1. WRh₃ deposited on AlGaSb₂(001): ML-DFT (r2SCAN) areal energy density of the interface 0.18 J/m^2
2. MgGa2 on 6H-SiC(000-1): ML-DFT (r2SCAN) areal energy density of the interface 1.40 J/m^2
3. HfC on GaN(0001): ML-DFT (r2SCAN) areal energy density of the interface -0.36 J/m^2
4. W₅Si₃ deposited on Si(001), with segregated La: ML-DFT (r2SCAN) areal energy density of the interface 1.11 J/m^2
5. Pt₃Si deposited on Ge(110): ML-DFT (r2SCAN) areal energy density of the interface 0.04 J/m^2
6. WB deposited on Si(001), with segregated Pt: ML-DFT (r2SCAN) areal energy density of the interface 1.35 J/m^2
7. Mg deposited on H-terminated diamond(111): ML-DFT (r2SCAN) areal energy density of the interface -0.27 J/m^2
8. WC deposited on N-terminated diamond(001): ML-DFT (r2SCAN) areal energy density of the interface 4.35 J/m^2
9. Mo₃Si deposited on O-terminated diamond(111): ML-DFT (r2SCAN) areal energy density of the interface -3.53 J/m^2
10. V₃Si deposited on 4H-SiC(0001): ML-DFT (r2SCAN) areal energy density of the interface 2.05 J/m^2
11. VPd₂ deposited on AlAs(001): ML-DFT (r2SCAN) areal energy density of the interface 0.35 J/m^2
12. LaTe deposited on InGaAs₂(110): ML-DFT (r2SCAN) areal energy density of the interface 0.09 J/m^2
13. HfNi₂Si₂ deposited on Ge(111): ML-DFT (r2SCAN) areal energy density of the interface 1.07 J/m^2
14. ErZn₁₂ deposited on GaAs(110): ML-DFT (r2SCAN) areal energy density of the interface 0.71 J/m^2
15. TiN deposited on AlSb(001): ML-DFT (r2SCAN) areal energy density of the interface 1.54 J/m^2
16. Nb₃Sn deposited on GaAs(001): ML-DFT (r2SCAN) areal energy density of the interface 0.53 J/m^2